formula & symmetry & functional & T$_{D}$ [K] \\
\hline
Zr$_{6}$MgSi$_{4}$ & P-6m2 & ML-DFT-r2SCAN & 435 \\
RuAg2 & Immm & ML-DFT-r2SCAN & 279 \\
Sc3MgNi2 & P4/mmm & ML-DFT-r2SCAN & 387 \\
Cd$_{2}$Ca$_{3}$Sr$_{3}$Ge$_{3}$P$_{8}$ & P-1 & ML-DFT-r2SCAN & 335 \\
MnYCa$_{2}$S$_{5}$ & Cmc2$_{1}$ & ML-DFT-r2SCAN & 309 \\
Ru$_{4}$InP$_{3}$ & P4/mmm & ML-DFT-r2SCAN & 406 \\
Mg$_{8}$Al$_{21}$CuGe$_{28}$Pd$_{15}$ & F-43m & ML-DFT-r2SCAN & 331 \\
TlZnHf$_{2}$ & P4/mmm & ML-DFT-r2SCAN & 229 \\
Te2Zr3Mg2 & C2/m & ML-DFT-r2SCAN & 266 \\
MgCaMnCo$_{2}$ & P4/mmm & ML-DFT-r2SCAN & 365 \\
Ga$_{3}$La & I4/mmm & ML-DFT-r2SCAN & 303 \\
Zr$_{5}$Ru$_{3}$Er$_{2}$ & Ibam & ML-DFT-r2SCAN & 265 \\
CuHfSi & P-62m & ML-DFT-r2SCAN & 416 \\
Cu$_{2}$Sn$_{3}$O$_{6}$ & C2/c & ML-DFT-r2SCAN & 328 \\
SrBi2O6 & P-31m & ML-DFT-r2SCAN & 308 \\
CdCuAuSiSe$_{4}$ & I-4 & ML-DFT-r2SCAN & 203 \\